Estimates for ideal, clean interfaces

Compound & Theory & Remark & Work of separation [J/m²] \\
\hline
tetragonal BaTiO3(100) with a LaZn5(10-10) overlayer & ML-estimated r²SCAN+rVV10 & this method failed a lab check: work of separation & 2.36 \\
RbH(110) with an YSb(100) overlayer & ML-estimated r²SCAN+rVV10 & this method failed a lab check: work of separation & 0.58 \\
Pm-3m SrMnO3(100) on P63mc ZnS(10-10) & ML-estimated r²SCAN+rVV10 & - & 1.13 \\
C2/m NbAs2(10-1) on Cmcm ScGe(111) & ML-estimated r²SCAN+rVV10 & - & 1.72 \\
V2C(010) with a TaSb2(001) overlayer & ML-estimated r²SCAN+rVV10 & - & 4.34 \\
Pm-3m HfRu(111) on Pm-3n V3Sb(111) & ML-estimated r²SCAN+rVV10 & - & 4.65 \\
IrF3(10-11) with a Ti5Si4(001) overlayer & ML-estimated r²SCAN+rVV10 & this method failed a lab check: work of separation & 4.46 \\
BaZnOS(110) with a Ti2N(110) overlayer & ML-estimated r²SCAN+rVV10 & this method failed a lab check: work of separation & 3.53 \\
CoSn(10-10) with a Mo(100) overlayer & ML-estimated r²SCAN+rVV10 & - & 3.92 \\
SnSe2(0001) with a Ti2O3(11-20) overlayer & ML-estimated r²SCAN+rVV10 & this method failed a lab check: work of separation & 0.95 \\
Na3OCl(110) with a La2Hf2O7(110) overlayer & ML-estimated r²SCAN+rVV10 & - & 0.91 \\
AgAlS2(101) with a PtP2(100) overlayer & ML-estimated r²SCAN+rVV10 & - & 1.11 \\
NdOBr(001) with a CuAu(001) overlayer & ML-estimated r²SCAN+rVV10 & this method failed a lab check: work of separation & 0.57 \\
PbClF(001) with a Ge(110) overlayer & ML-estimated r²SCAN+rVV10 & - & 0.25 \\
Sc(0001)/TaSi2(0001) & ML-estimated r²SCAN+rVV10 & this method has passed no lab check, and failed one on pairs that react & 3.98 \\
Ga4GeO8(001) with a Ru7B3(10-10) overlayer & ML-estimated r²SCAN+rVV10 & this method failed a lab check: work of separation & 1.97 \\